Compound & Symmetry & System & Method & Specific surface energy [J m-2] \\
\hline
Ag2ZnGeSe4 & I-42m & (001) surface & ML-r2SCAN & 0.31 \\
Ba2PtIn2GaP2 & P3m1 & (01-13) surface & ML-r2SCAN+rVV10 & 0.79 \\